Estimates, from a fitted model

Columns: ML-estimated linear coefficient of thermal expansion [10⁻⁶/K]; ML-estimated Debye temperature [K]; ML-estimated enthalpy of formation ΔH_f [eV/atom]
O13P4Rb2Zr, 13 390 -2.7
Y7O12, 8 490 -3.9
BeFe2O13S2Sc2, 5.5 500 -2.3
BaMnS3 (space group Pm-3m), 16 270 -1.4
Be3Al2Ir6O18, 5.3 480 -1.7
CGe, 3.4 740 0.12
CdCo2O4, 6.8 440 -1.3
Li0.3Mg0.7, 35 410 -0.06
Ru0.6N0.4, 7.3 490 0.07
Mn0.09Fe0.91, 12 440 0.00
La3Fe1.84Bi0.16O6.95, 10 390 -3.0
Ba0.2Ca0.8LiF2.8O0.1, 25 490 -3.8
Ge4Pd17, 14 260 -0.36
K4Tb3C2Br3O9, 19 270 -2.6
Ti3Sn2O10, 5.9 660 -2.7
RbPSe2, 32 150 -0.68
CoGeO4Zn, 9 520 -1.8
Rh0.837Ir0.093Te2, 11 240 -0.41
C4CaN4O6S, 17 290 -0.71
KTe2P3O12, 18 340 -2.0
AsDySe, 13 280 -1.6
BiCs2F6Li, 31 220 -2.8
LiO4Pb2, 17 270 -1.2
AgBiO2, 10 190 -0.8